Output of a DFT surrogate (not first-principles results):

Formula	Symmetry	System	Functional	Remark	Result
Hg4BeSe5	I-4	Mo on Be's site, in the growth that favours it most	ML-r2SCAN+rVV10 with HSE06 band edges	further charges may be stable	formation energy with the Fermi level at midgap 0.54 eV
SnAl2Se4	P4/nnc, #126	S-on-Se substitution, growth conditions most conducive to defect formation	ML-r2SCAN+rVV10 with HSE06 band edges	further charges may be stable	formation energy with the Fermi level at midgap 0.12 eV
InSiTe3	P-31m, #162	F-on-Te substitution, growth conditions most conducive to defect formation	ML-r2SCAN+rVV10 with HSE06 band edges	further charges may be stable	formation energy with the Fermi level at midgap 0.90 eV
Cu2As2Se3S	C2	Cu vacancy, in the growth that favours it most	ML-r2SCAN with HSE06 band edges	further charges may be stable	formation energy with the Fermi level at midgap 0.01 eV
BiB2O4F	P32	Pb on Bi's site, in the growth that favours it most	ML-r2SCAN with HSE06 band edges	further charges may be stable	formation energy with the Fermi level at midgap 0.01 eV
Ba3ZnPtO6	R-3c	Na on Ba's site, in the growth that favours it most	ML-r2SCAN with HSE06 band edges	further charges may be stable	formation energy with the Fermi level at midgap -0.70 eV
YBiO3	Pnma	Pm on Y's site, in the growth that favours it most	ML-r2SCAN with HSE06 band edges	further charges may be stable	formation energy with the Fermi level at midgap 0.10 eV
ordered ZnSe0.8S0.2	R3m, #160	Al-on-Zn substitution, growth conditions most conducive to defect formation	ML-r2SCAN with HSE06 band edges	further charges may be stable	formation energy with the Fermi level at midgap -0.21 eV
arsenopyrite-type iridium dinitride	-	H interstitial	an ML model of the study of a defect (r2SCAN, against HSE06's band edges)	further charges may be stable	defect formation energy for a midgap Fermi level, minimized over the allowed atomic chemical potentials 2.79 eV
magnesium orthostannate (Mg2SnO4)	P4_122, #91	Al-on-Sn substitution, growth conditions most conducive to defect formation	ML-r2SCAN with HSE06 band edges	further charges may be stable	formation energy with the Fermi level at midgap 1.05 eV
GeAs2Se4	R-3m	O on As's site	an ML model of the study of a defect (r2SCAN+rVV10, against HSE06's band edges)	further charges may be stable	defect formation energy for a midgap Fermi level, minimized over the allowed atomic chemical potentials 0.34 eV
Mg2BeHg2Se5	P2_1/c, #14	Se self-interstitial, growth conditions most conducive to defect formation	ML-r2SCAN with HSE06 band edges	further charges may be stable	formation energy with the Fermi level at midgap 1.30 eV
GaN	F-43m	Ag on Ga's site, in the growth that favours it most	ML-r2SCAN with HSE06 band edges	further charges may be stable	formation energy with the Fermi level at midgap 5.67 eV
SbSiTe3	R-3, #148	I-on-Te substitution, growth conditions most conducive to defect formation	ML-r2SCAN+rVV10 with HSE06 band edges	further charges may be stable	formation energy with the Fermi level at midgap 1.33 eV
CuHfO3	Pc, #7	Sb-on-Cu substitution, growth conditions most conducive to defect formation	ML-r2SCAN with HSE06 band edges	further charges may be stable	formation energy with the Fermi level at midgap 1.57 eV
ordered BeTe0.2S0.8	I-4m2, #119	Eu-on-Be substitution, growth conditions most conducive to defect formation	ML-r2SCAN+rVV10 with HSE06 band edges	further charges may be stable	formation energy with the Fermi level at midgap 2.38 eV